Estimated by a model fitted to DFT

At the estimated hybrid DFT (HSE06) level, a Hf–Cr defect pair (Hf(Ga)–Cr(i)) in β-gallium(III) oxide shows a binding energy (positive = bound) for Hf(Ga)[+] + Cr(i)[+] → (Hf(Ga)–Cr(i))[2+] of -0.42 eV.
According to surrogate hybrid DFT (HSE06), a Sb–Cr defect pair (Sb(Si)–Cr(i)) in diamond cubic silicon has a binding energy (positive = bound) for Sb(Si)[+] + Cr(i)[0] → (Sb(Si)–Cr(i))[+] of 0.08 eV.
At the ML-estimated hybrid DFT (HSE06) level, a Se–Sr defect pair (Se(O)–Sr(In)) in bixbyite indium(III) oxide [Ia-3] shows a binding energy (positive = bound) for Se(O)[2+] + Sr(In)[-] → (Se(O)–Sr(In))[+] of 1.13 eV.
According to estimated hybrid DFT (HSE06), a B–Mg defect pair (B(Si)–Mg(Si)) in 4H-silicon carbide has a binding energy (positive = bound) for B(Si)[-] + Mg(Si)[2-] → (B(Si)–Mg(Si))[3-] of -0.86 eV.